Machine-learning estimates, not calculations

## P6/mmm NbB2(0001) on Fm-3m Rh2P(111)
ML-r2SCAN+rVV10 results
W_sep: 4.32 J m-2

## NbB2 (10-11) [P6/mmm]/ErAuSn (110) [F-43m] interface
ML-r2SCAN+rVV10 results
remark: this method failed a lab check: work of separation
W_sep: 2.29 J m-2